# Values estimated by a neural network for materials that may not exist

[ML-r2SCAN+rVV10 with HSE06 band edges] 1L-WS2 supported on HfN(100) (remark: this method failed a lab check): electron barrier = 0.29 eV
[ML-r2SCAN+rVV10] CsSi3BP4 (space group C2/m): bulk modulus = 31.4 GPa
[ML-r2SCAN+rVV10 with HSE06 band edges] Pt(111)/CaF2(111) (fluorite structure) interface: electron barrier = 5.01 eV
[ML-DFT (r2SCAN)] (1 1 0)-oriented Li5Mn6O12 surface (space group P1, #1): ionization energy = 4.30 eV
[ML-hybrid DFT (HSE06)] KZnScCl6 (space group P-31c, #163): estimated band gap = 5.41 eV
[ML-r2SCAN+rVV10] AgMg(110) on LaGaO3(010) (orthorhombic perovskite structure) (remark: this method failed a lab check): work of separation = 2.26 J/m²
[ML-DFT (r2SCAN)] LaCuSnTeSe2 (space group Cmcm, #63): energy of formation = -1.03 eV/atom
[ML-DFT (r2SCAN)] InAs(100) with a Zr2Rh overlayer: interface energy = -0.47 J/m²